Estimates, from a fitted model

For each compound: ML-estimated energy gap [eV]; ML-estimated volume modulus [gigapascals]; ML-estimated melting point T_m [K]
Sn5Tl4Te24Sb8 | 0.27 29.4 760
GaPrSe3 | 1.70 58 1300
Al2Bi6GeS14 | 1.53 41.4 1100
Na2NiNbSe4 | 1.32 25.6 1000
As2C2O3Si | 3.55 13.4 640
SbBr0.87I0.13O | 2.55 25.0 690
Li2CdO2 | 3.78 91 1500
Mn2NaCNO8 | 2.75 53 900
Na5Li3ZnGe2Se9 | 2.42 28.7 950
La2S2Te | 2.42 56 1900
NaTi2NdO6 | 3.33 158 1900
Sn0.96Cu0.0006Co0.0094Mo0.03O2 | 3.71 210 2000
Ba0.55Fe0.45SiSb2 | 0.37 44.5 1100
SnZnCs2Te4 | 1.29 14.6 990
LiGa0.33In0.67Te2 | 1.77 29.1 940
Ag2As2Na2O6 | 2.98 47.5 860